Estimates, from a fitted model

Columns: ML-estimated highest phonon frequency [THz]; ML-estimated characteristic Debye temperature [K]
CuPrB5O10 is 43 620
AsAuSi2 is 13 270
Ce0.48Nd0.52B6 is 39 700
Br3N is 24 120
Ti0.64Zr0.36Te2 (P-3m1) is 7.9 190
WSrS4 is 15 210
Li0.8La2Cu0.2O4 (I4/mmm) is 20 390
AgSe2Br is 6.7 140
LiAgAl2 is 11 370
FeGeTe3 is 8.5 180
WKRbO4 is 28 200
MoGa2Dy is 8.0 340
Cs2As2S6 (Immm, orthorhombic) is 14 150
Cr2Ti3Tb2Si3C3 is 19 490
MoCaBaO5 is 27 360
VPrSe4 (I4_1/amd, tetragonal) is 10.0 200
KCuSi2 is 18 280
PdNiSe2 (R-3m, rhombohedral) is 7.2 230
FeO2K2 is 18 290
CrBaS3 is 12 280
MgTe0.35O0.65 is 16 400
Gd2Se3O12 is 28 300
SiZrS4 is 17 320
CeNa2N2 is 16 410